Machine-learning estimates, not calculations

| Compound | Functional | Remark | Result |
|---|---|---|---|
| beryllium telluride (110)/calcium hydride bromide (001) interface | surrogate r2SCAN+rVV10 | - | work of interfacial separation 0.2 J/m^2 |
| Hf2Ge(211)/copper(111) interface | surrogate r2SCAN+rVV10 | - | work of interfacial separation 3.3 J/m^2 |
| BaPd(010)/vanadium monoboride (010) interface | surrogate r2SCAN+rVV10 | - | work of interfacial separation 1.7 J/m^2 |
| Pmmn Cu3Al(001) on Pnnm CuSe2(001) | surrogate r2SCAN+rVV10 | - | work of interfacial separation 1.8 J/m^2 |
| TbZn(111)/gold(100) interface | surrogate r2SCAN+rVV10 | - | work of interfacial separation 3.2 J/m^2 |
| KSnAs(10-10)/praseodymium oxychloride (001) interface | surrogate r2SCAN+rVV10 | - | work of interfacial separation 0.3 J/m^2 |
| lanthanum(001)/wurtzite-type aluminum nitride (11−20) | surrogate r2SCAN+rVV10 | this method failed its lab check | work of separation (WoS) 1.9 J/m^2 |
| TiRe(100)/zinc germanium arsenide (110) interface | surrogate r2SCAN+rVV10 | this method failed a lab check: work of separation | work of interfacial separation 3.3 J/m^2 |
| cobalt disilicide (110)/ditantalum nitride (0001) interface | surrogate r2SCAN+rVV10 | - | work of interfacial separation 5.1 J/m^2 |
| ZrMo2(111)/PtTe(0001) interface | surrogate r2SCAN+rVV10 | - | work of interfacial separation 2.5 J/m^2 |
| Cmcm CrB(111) on P4/mmm FePt(101) | surrogate r2SCAN+rVV10 | - | work of interfacial separation 3.9 J/m^2 |
| P6422 TaSi2(10-11) on I4/mmm Y2BiO2(101) | surrogate r2SCAN+rVV10 | - | work of interfacial separation 1.6 J/m^2 |
| yttrium diboride (10-11)/Ba4Sb2O(001) interface | surrogate r2SCAN+rVV10 | this method failed a lab check: work of separation | work of interfacial separation 1 J/m^2 |
| rhenium(10-10)/dititanium nitride (110) interface | surrogate r2SCAN+rVV10 | - | work of interfacial separation 4.8 J/m^2 |
| P4/mmm TaRu(101) on P63/mmc Nb2AlC(10-10) | surrogate r2SCAN+rVV10 | - | work of interfacial separation 3.6 J/m^2 |
| thallium iodide (010)/IGZO(11-20) interface | surrogate r2SCAN+rVV10 | - | work of interfacial separation 0.5 J/m^2 |